Surrogate-model predictions

At the surrogate r2SCAN+rVV10 level, tetragonal HgCdTe2(100) [zincblende (110)] with an ilmenite-type calcium stannate (10-14) overlayer shows a W_sep of 0.56 J m⁻².